# ML estimates for materials that may not exist (not simulated directly)

Formula & Symmetry & Case & Theory & Remark & Result \\
\hline
K$_{2}$RbTeF (001) & Imma & - & ML-DFT-r2SCAN & - & γ$_{surf}$ 0.27 J/m2 \\
In & I4$_{1}$/amd & Ti as a dilute alloying solute & ML-DFT-r2SCAN & - & heat of solution with respect to the pure elemental solute 0.38 eV \\
amorphous SiO2/HfO2 with an oxide layer of 75% W and 25% Ta & - & - & ML-DFT-r2SCAN & a learned potential made the glass; this method failed a lab check; the HfO2 is largely crystalline & threshold voltage shift -0.216 V \\
CsFeRh3O8 & Amm2 & (001) surface & ML-r2SCAN+U & - & WF 3.27 eV \\
Ba$_{3}$Ga$_{2}$As$_{4}$ & C2/c & Ga antisite on the As site & ML-DFT-HSE06 & further charges may be stable & trap level E$_{t}$ − E$_{v}$ (0/-1) 0.54 eV \\
LaPt$_{2}$/AlP(110) interface & - & - & ML-r2SCAN with HSE06 band edges & this method failed a lab check & electron Schottky barrier 0.75 eV \\
Zn2AuInTe4 & P212121 & - & ML-r2SCAN+rVV10 & - & ΔE$_{f}$ -0.36 eV per atom \\
TaMnCoAl & F-43m & - & ML-DFT-r2SCAN & - & effective mass of electrons 0.85 m_0 \\
Ba2InTaO6 & C2/m & Zn on In's site & ML-r2SCAN with HSE06 band edges & further charges may be stable & trap level E$_{t}$ − E$_{v}$ (0/-1) 0.99 eV \\
junction between Zn$_{0.1875}$Cd$_{0.0625}$Mg$_{0.75}$Te and In$_{0.8125}$Al$_{0.0625}$Ga$_{0.125}$Sb, (001) orientation, at the in-plane lattice constant of InSb & - & - & ML-HSE06 with spin–orbit coupling & this method failed a lab check & valence band discontinuity ΔE$_{v}$ (positive if higher in Zn$_{0.1875}$Cd$_{0.0625}$Mg$_{0.75}$Te) -1.17 eV \\
interface between K(110) and Si-terminated X1 oxyorthosilicate-type La$_{2}$SiO$_{5}$(010) & - & - & ML-r2SCAN+rVV10 & this method failed a lab check & interfacial cleavage energy 0.47 J/m2 \\
Al2CS & Pmc21 & (102) surface & ML-DFT-r2SCAN & - & ionization potential (IP) 5.14 eV \\